These calculated values have been blurred a little, so none is exact

Crystal, Space group, Case, Theory, Remark, Result
β-Ga2O3, -, one N atom in place of a host O atom adjacent to substitutional Al on the Ga site, approximate HSE06, -, fixed-charge binding energy (q = -1) -0.22 eV
hexagonal La2O3, -, 1NN complex of one Y atom in place of a host La atom with one Hf atom in place of a host La atom, approximate HSE06, -, stabilization energy of the pair in Hf_La(-1) + Y_La(0) → Hf_La–Y_La(-1) 0.31 eV
wurtzite GaN, -, extra N atom between lattice sites immediately neighbouring As substituting for N, approximate HSE06, -, neutral-state association energy -0.41 eV
α-Al2O3, -, La-on-Al substitution and C at a site normally held by Al on neighbouring sites, approximate HSE06, C_Al–La_Al(-4) has rearranged away from the named sites; the host may rearrange around C_Al–La_Al(-4); C_Al–La_Al(-4) may not be converged; the host may rearrange around C_Al(-3), stabilization energy of the pair in C_Al(-3) + La_Al(0) + e⁻ → C_Al–La_Al(-4) 2.71 eV
c-Si, -, C_Si-C_i pair, approximate HSE06, -, pair binding energy for a Fermi level at mid-gap 1.92 eV
"Hf0.5Zr0.5O2 in hafnia's polar orthorhombic form, with Hf and Zr in alternate (001) planes", -, Ta at a Hf site beside Mg on the Hf site, approximate HSE06, the host may rearrange around Mg_Hf–Ta_Hf(+2); the host may rearrange around Mg_Hf(+1); a lower state of Mg_Hf(+1) may be missing, stabilization energy of the pair in Mg_Hf(+1) + Ta_Hf(+1) → Mg_Hf–Ta_Hf(+2) -0.1 eV
monoclinic HfO2, -, complex of the Ca-on-Hf substitution and substitutional Zr on the Hf site at nearest-neighbour separation, approximate HSE06, the host may rearrange around Ca_Hf–Zr_Hf(0); the host may rearrange around Ca_Hf(0), "binding energy, neutral complex from neutral partners -0.35 eV"
2H-WSe2, P63/mmc, Ta atom occupying a W site paired with interstitial H, approximate HSE06, -, energy released by the reaction Ta_W(-1) + H_i(+1) → Ta_W–H_i(0) 0.73 eV
"In0.5Ga0.5As, with In and Ga in alternate (001) planes (the real alloy is mostly random)", -, 1NN complex of the Si-on-In substitution with Be substituting for Ga, approximate HSE06, -, binding energy (positive if they attract) (Be_Ga(-1) + Si_In(+1) → Be_Ga–Si_In(0)) 0.09 eV
wurtzite AlN, -, Hf_Al-V_N complex, approximate HSE06, -, stabilization energy of the pair in Hf_Al(+1) + v_N(+2) → Hf_Al–v_N(+3) -1.24 eV
BN, F-43m, C_B-O_N pair, approximate HSE06, -, binding energy (positive if they attract) (between neutral defects) 2.82 eV
HfSiO4, I41/amd, substitutional N on the O site paired with one B atom in place of a host Si atom at nearest-neighbour distance, approximate HSE06, -, "binding energy, neutral complex from neutral partners 1.72 eV"
cuprite Cu2O, -, substitutional chlorine on the oxygen sublattice paired with a zinc atom occupying a copper site, approximate HSE06, -, complex binding energy with E_F at mid-gap 0.63 eV
orthorhombic Si2N2O, -, B_Si-V_N pair, approximate HSE06, B_Si–v_N can rearrange into a lower defect; v_N can rearrange into a lower defect, fixed-charge binding energy for B_Si(-1) + v_N(+1) → B_Si–v_N(0) 3.61 eV
β-Si3N4, -, nearest-neighbour pair of substitutional C on the Si site and the Ge_Si substitutional defect, approximate HSE06, -, stabilization energy of the pair in C_Si(-2) + Ge_Si(0) → C_Si–Ge_Si(-2) 0.48 eV
4H-SiC, -, Mg on Si's site next to interstitial O, approximate HSE06, -, binding energy for all-neutral constituents 2.05 eV
monoclinic ZrO2, -, Sr_Zr substitutional defect and Ti on the Zr sublattice side by side, approximate HSE06, the host may rearrange around Sr_Zr–Ti_Zr(0); the host may rearrange around Sr_Zr(0), binding energy associated with Sr_Zr(0) + Ti_Zr(0) → Sr_Zr–Ti_Zr(0) 0.89 eV
C, Fd-3m, interstitial H and a single P atom replacing C side by side, approximate HSE06, -, binding energy of the 0 complex 2.11 eV
cubic Sc2O3, Ia-3, "nearest-neighbor pair of an extra, interstitial H atom and Si in place of one Sc atom", approximate HSE06, -, charge-neutral pair binding energy 3.68 eV
bixbyite Y2O3, -, N on O's site next to Si on Y's site, approximate HSE06, -, binding energy (positive if they attract) (N_O(+3) + Si_Y(+1) → N_O–Si_Y(+4)) 1.67 eV